Values estimated by a neural network for real and hypothetical materials:

[ML-r²SCAN] N₅NbTiY₂ (No. 123): interband ε2 (1 eV) = 3.50
[ML-r²SCAN] BaZn2P2 (P-3m1): hole mass (in the ab plane) = 0.34 m_e